Estimated by a model fitted to DFT

## film of Hf (10-11) on V₂GaC (0001)
ML-r2SCAN+rVV10 results
work of separation: 4.4 J/m²

## P4/nmm ZrS(001) on I41/amd YSi2(001)
ML-r2SCAN+rVV10 results
work of separation: 0.6 J/m²

## film of PtGe (101) on Bi₃Se₄ (0001)
ML-r2SCAN+rVV10 results
work of separation: 0.8 J/m²

## film of TaSi₂ (0001) on Ni₂B (110)
ML-r2SCAN+rVV10 results
work of separation: 5 J/m²

## film of GaSb (110) on Ba₂PbO₄ (112)
ML-r2SCAN+rVV10 results
work of separation: 1.4 J/m²

## Im-3m K(110) on Fm-3m Mg2Si(110)
ML-r2SCAN+rVV10 results
remark: this method failed a lab check: work of separation
work of separation: 0.7 J/m²

## film of WC (10-10) on Ti₂C (100)
ML-r2SCAN+rVV10 results
work of separation: 4.3 J/m²

## film of TaB₂ (10-12) on LaCu₂ (0001)
ML-r2SCAN+rVV10 results
work of separation: 3.5 J/m²

## R-3m CsICl2(10-11) on R-3m Ca2PI(10-14)
ML-r2SCAN+rVV10 results
work of separation: 1.2 J/m²

## film of body-centered cubic W (100) on NbAs (103)
ML-r2SCAN+rVV10 results
work of separation: 3.9 J/m²

## film of Pd₂B (101) on Nb₂GaC (0001)
ML-r2SCAN+rVV10 results
work of separation: 4.6 J/m²

## film of ScPt (110) on CaZn₂P₂ (10-11)
ML-r2SCAN+rVV10 results
remark: this method failed a lab check: work of separation
work of separation: 1.4 J/m²

## film of Zr₂Ni (110) on Mo₂GaC (0001)
ML-r2SCAN+rVV10 results
work of separation: 4.8 J/m²

## TiN (001) deposited on La₂SiO₅ (−101)
ML-r2SCAN+rVV10 results
remark: this method failed a lab check: a work of adhesion's change between two substrates
work of separation: 1 J/m²

## film of Mg (10-11) on TiAl (001)
ML-r2SCAN+rVV10 results
work of separation: 2.7 J/m²

## film of Bi (01-12) on InSb (110)
ML-r2SCAN+rVV10 results
remark: this method failed a lab check: work of separation
work of separation: 0.6 J/m²

## Fm-3m Ir(111) on Pnma NiGe(001)
ML-r2SCAN+rVV10 results
work of separation: 3.4 J/m²

## P63/mmc Ti2InN(0001) on P-62m Pd2Si(0001)
ML-r2SCAN+rVV10 results
work of separation: 4.2 J/m²

## film of Co₂FeAl (110) on Sc₂Se₃ (001)
ML-r2SCAN+rVV10 results
remark: this method failed a lab check: work of separation
work of separation: 1.4 J/m²

## film of LiBr (110) on Pb₃O₄ (100)
ML-r2SCAN+rVV10 results
work of separation: 0.6 J/m²

## film of Zr₅Al₃C (0001) on Hf (0001)
ML-r2SCAN+rVV10 results
work of separation: 3.9 J/m²

## film of VTc (110) on Sr (0001)
ML-r2SCAN+rVV10 results
work of separation: 2.2 J/m²

## film of Bi₃Se₄ (0001) on CuPN₂ (110)
ML-r2SCAN+rVV10 results
remark: this method failed a lab check: work of separation
work of separation: 0.5 J/m²

## La (001) deposited on WC-terminated W₂C (110)
ML-r2SCAN+rVV10 results
remark: this method has passed no lab check, and failed one on pairs that react
work of separation: 3.3 J/m²

## film of CaAg (001) on CoSi (100)
ML-r2SCAN+rVV10 results
work of separation: 2.2 J/m²

## film of BaAl₂Te₄ (100) on FeSi (100)
ML-r2SCAN+rVV10 results
work of separation: 0.8 J/m²

## film of Tc (10-11) on VRh₃ (110)
ML-r2SCAN+rVV10 results
work of separation: 5.3 J/m²

## Co (0001) deposited on W₂B (101)
ML-r2SCAN+rVV10 results
remark: this method has passed no lab check, and failed one on pairs that react
work of separation: 5 J/m²

## C2/m Hf2Te(100) on Fm-3m HoS(100)
ML-r2SCAN+rVV10 results
work of separation: 1.2 J/m²

## film of TbZn (110) on LuIr₂ (110)
ML-r2SCAN+rVV10 results
work of separation: 4 J/m²

## P63/mmc Nb2GaC(0001) on F-43m InSb(111)A
ML-r2SCAN+rVV10 results
remark: this method failed a lab check: work of separation
work of separation: 3.1 J/m²

## film of NbSi₂ (10-11) on Al (110)
ML-r2SCAN+rVV10 results
work of separation: 2.5 J/m²